Approximate values from a learned model for possibly hypothetical materials (not simulated directly):

We ran ML-r2SCAN on SrMnS3 (space group No. 15) and found that its Curie-Weiss temperature θCW is -188 K.